# Machine-learning estimates for known or invented materials (not first-principles results)

| Compound | Space group | System | Theory | Remark | Result |
|---|---|---|---|---|---|
| TiRaSe₃ | P-1, triclinic | - | ML-DFT-r2SCAN | - | r2SCAN high-frequency relative permittivity 9.3 |
| ZnPt₂ | P2/m, monoclinic | - | ML-DFT-r2SCAN | - | modulus of elasticity in shear 73 GPa |
| a-(Ga₂O₃)₀.₇₇(La₂O₃)₀.₂₃ | - | - | ML-DFT-HSE06 | a learned potential made the glass | predicted bandgap with tail states 4.49 eV |
| Ca6Tb3Al7Ni4 | Cmcm | - | ML-DFT-r2SCAN | - | bulk resistivity at room temperature 85 micro-ohm cm |
| NbS deposited on AlN(10-10) | - | - | ML-DFT-r2SCAN | - | interfacial energy 1.66 J m⁻² |
| BaZrO₃(110) with a MgBr₂(0001) overlayer | - | - | ML-r2SCAN+rVV10 with HSE06 band edges | - | valence band offset Ev(MgBr₂) − Ev(BaZrO₃) -1.10 eV |
| Tb deposited on α-Ga₂O₃(0001) | - | - | ML-DFT-r2SCAN | - | interfacial energy -6.98 J m⁻² |
| Zn₄CsAsP₂ | R-3m, rhombohedral | absolute temperature 300 K | ML-DFT-r2SCAN | - | lattice thermal conductivity κl in the absence of isotopic disorder 1.47 W m⁻¹ K⁻¹ |
| Fe₉Zr₂Y | R-3m, rhombohedral | - | ML-DFT-r2SCAN | - | ħω_p 3.00 eV |
| Fe₆₂Ni₁₄B₂₄ amorphous alloy | - | - | ML-DFT-r2SCAN | a learned potential made the glass; the modulus is about 15% above a fully relaxed glass's | Young's modulus (Y) 178 GPa |
| AlP/In₀.₃₇₅Ga₀.₆₂₅As₀.₆₂₅P₀.₃₇₅ on a (001) InP substrate | - | - | ML-HSE06 with spin–orbit coupling | this method failed a lab check | conduction band offset Ec(In₀.₃₇₅Ga₀.₆₂₅As₀.₆₂₅P₀.₃₇₅) − Ec(AlP) -0.04 eV |
| HfRb₂Si₅O₁₃ | P2₁/m, monoclinic | - | ML-DFT-r2SCAN | - | electronic contribution to the dielectric constant 2.56 |